# Estimates from a network trained on simulations for possibly hypothetical materials

La2Pd12Ge7 in Fd-3m by ML-r²SCAN -> magnetization M 0.000 μ_B/atom
Mg2Al2Se5 in Pmc21 by ML-r2SCAN+rVV10 -> magnetization M 0.000 μ_B/atom
NaV(TeO4)F2 in Pccn by ML-r2SCAN+U -> magnetization M 0.000 μ_B/atom
NbRu4Si3 in I4/mcm by ML-r²SCAN -> magnetization M 0.000 μ_B/atom
Be2Al6O5(BO3)4 in Cm by ML-HSE06 -> magnetization M 0.000 μ_B/atom
Ca4MgTe5 in I4/m by ML-r²SCAN -> magnetization M 0.000 μ_B/atom
PaZrLa2 in Fm-3m by ML-r²SCAN -> magnetization M 0.000 μ_B/atom
RbWOCl4 in C2 by ML-r2SCAN+rVV10 -> magnetization M 0.000 μ_B/atom